# A fitted model's guesses (not simulated directly)

When Na2Co(MgO4)2·6H2O [P21/c] is calculated with ML-r2SCAN, the predicted electronic band gap is 1.04 eV. When rhombohedral ScAl₄N₅ [R3m] is calculated with ML-HSE06, the predicted electronic band gap is 4.24 eV. We ran ML-r2SCAN on the (110) facet of monoclinic Sb₃S₄Cl [P2/c] (from the bulk band edges) and found that its VBM depth below vacuum is 6.00 eV. We ran ML-r2SCAN on hexagonal La₄Nb₆Cd₃C₅ [P6₃/mmc] and found that its resistivity ρ at 300 K is 98 μΩ·cm.